# Predictions of a model fitted to DFT for real and hypothetical materials (not calculations)

orthorhombic TlF$_3$(010) covered by orthorhombic Ag$_3$Sn(001) was studied in ML-r2SCAN+rVV10 with HSE06 band edges (remark: this method failed a lab check), where its n-type SBH equals -0.63 eV. Within ML-r2SCAN+rVV10 with HSE06 band edges, rhombohedral CaSnF$_6$(11$\bar{2}$0) covered by face-centered cubic Pt(111) (remark: this method failed a lab check) is found to have an n-type SBH of 2.07 eV. I4/mmm VNi3(001) on F-43m ZnS(100), fit 2 was studied in ML-r2SCAN+rVV10 with HSE06 band edges (remark: this method failed a lab check), where its n-type SBH equals 1.83 eV. Within ML-r2SCAN+rVV10 with HSE06 band edges, tetragonal BaAu$_2$O$_4$(112) covered by hexagonal Co(0001) (remark: this method failed a lab check) is found to have an n-type SBH of 1.30 eV. Within ML-r2SCAN+rVV10 with HSE06 band edges, tetragonal AlInP$_2$(100) [zincblende (110)] covered by NiAs-type RhTe(10$\bar{1}$0) (remark: this method failed a lab check) is found to have an n-type SBH of 1.05 eV. P63/mmc CuS(0001) on Pnnm FeP2(101) was studied in ML-r2SCAN+rVV10 with HSE06 band edges (remark: this method failed a lab check), where its n-type SBH equals 0.74 eV. tetragonal BaAl$_2$Te$_4$(100) covered by cubic CoSi(100) was studied in ML-r2SCAN+rVV10 with HSE06 band edges (remark: this method failed a lab check), where its n-type SBH equals 0.50 eV. Within ML-r2SCAN+rVV10 with HSE06 band edges, cubic GeTe(111) covered by cubic TaN(100) (remark: this method failed a lab check) is found to have an n-type SBH of 0.07 eV.